Estimates, from a fitted model

Quick answer: Te0.98Se0.02 has a room-temperature ML-estimated linear thermal expansivity of 27.5 10⁻⁶ K⁻¹.
In the case of La₃Ge₁₆Rh₄, the room-temperature ML-estimated coefficient of linear thermal expansion is 13 ppm/K.
Li3Fe0.9Pd0.1 has a room-temperature ML-estimated linear thermal expansion coefficient of 26.4 10⁻⁶/K.